{"compound": "CdAsO2Cl", "space_group": "P21/m", "method": "ML-r2SCAN+rVV10, averaged at 300 K", "direction-averaged hole mass [m₀]": 1.47}
{"compound": "NaScS2", "space_group": "R-3m", "method": "ML-r2SCAN+rVV10", "effective mass (holes) [m₀]": 0.78}
{"compound": "potassium metastannate", "space_group": "Cmcm", "method": "ML-r2SCAN", "effective mass (holes) [m₀]": 3.07}
{"compound": "NiFe3(PO4)4", "space_group": "Pmn21", "method": "ML-r2SCAN+U", "effective mass (holes) [m₀]": 5.2}
{"compound": "Cs2Ni3F8", "space_group": "P3121", "method": "ML-r2SCAN+U", "effective mass (holes) [m₀]": 23.4}
{"compound": "PaCoO4", "space_group": "Cccm", "method": "ML-r2SCAN", "effective mass (holes) [m₀]": 2.21}
{"compound": "Rb2PbThS4", "space_group": "P2/m", "method": "ML-r2SCAN+rVV10", "effective mass (holes) [m₀]": 0.75}
{"compound": "La2YPa3Se12", "space_group": "P-1", "method": "ML-r2SCAN+rVV10, without spin-orbit coupling, averaged at 300 K, over all directions", "direction-averaged hole mass [m₀]": 0.80}